Values estimated by a neural network for real and hypothetical materials:

With ML-r2SCAN, we obtain for Ta<sub>3</sub>WNi<sub>4</sub>B<sub>4</sub> (space group Pmm2, no. 25) an ω<sub>p</sub> of 2.9 eV.
Calculations on BaCe<sub>2</sub>Fe<sub>6</sub>Ge<sub>6</sub> (space group R3m, no. 160) with ML-r2SCAN (remark: without LO-TO splitting) yield a highest phonon wavenumber at q = 0 (without LO–TO splitting) of 272 cm⁻¹.